Machine-learning estimates, not calculations

{"formula": "cubic ZnS(111)B on trigonal Ge2Sb2Te5(0001)", "xc": "ML-predicted r²SCAN+rVV10", "work of separation [J m⁻²]": 0.38}
{"formula": "hexagonal Ti3Al(10-10) on rhombohedral Sb(0001)", "xc": "ML-predicted r²SCAN+rVV10", "work of separation [J m⁻²]": 2.43}
{"formula": "P6/mmm ThNi2(10-10) on P4/nmm BiOCl(001)", "xc": "ML-predicted r²SCAN+rVV10", "remark": "this method failed a lab check: work of separation", "work of separation [J m⁻²]": 0.98}
{"formula": "R-3m KTbS2(10-14) on P63/mmc Li3As(10-10)", "xc": "ML-predicted r²SCAN+rVV10", "work of separation [J m⁻²]": 0.59}
{"formula": "Pd(111) on a TaC(001) substrate", "xc": "ML-predicted r²SCAN+rVV10", "remark": "this method has passed no lab check, and failed one on pairs that react", "work of separation [J m⁻²]": 3.34}
{"formula": "P-3m1 HfTe2(0001) on Pm-3m TbHg(111)", "xc": "ML-predicted r²SCAN+rVV10", "work of separation [J m⁻²]": 1.5}
{"formula": "cubic TaN(100) on orthorhombic TiSi(001)", "xc": "ML-predicted r²SCAN+rVV10", "work of separation [J m⁻²]": 2.62}
{"formula": "cubic Rh(111) on rhombohedral Sr2NI(0001)", "xc": "ML-predicted r²SCAN+rVV10", "remark": "this method failed a lab check: work of separation", "work of separation [J m⁻²]": 0.51}